According to ML-r²SCAN+rVV10 with HSE06 band edges, Pt(111)/Si2N2O(110) has a Schottky barrier to the conduction band of 4.70 eV.
According to ML-r²SCAN+rVV10 with HSE06 band edges, In(101)/Sc2Si2O7(111) has a Schottky barrier to the conduction band of 1.91 eV.